# Properties predicted by machine learning (not simulated directly)

When BaCu8As4 in I4/m is calculated with ML-DFT (r2SCAN), the E is 85 GPa.